ML estimates for materials that may not exist (not simulated directly):

The (111) surface plane of GaTe (gallium telluride) (P4_2/m) was studied in ML-r²SCAN+rVV10, where its specific surface energy equals 0.34 J/m^2.